The ML-estimated static relative permittivity of monoclinic CrRb(WO$_4$)$_2$ (#13) is roughly 16.

The ML-estimated static relative permittivity of LaTbO$_3$ is roughly 30.

The ML-estimated static relative permittivity of Na$_{1.65}$Ag$_{0.35}$WO$_4$ is roughly 6.2.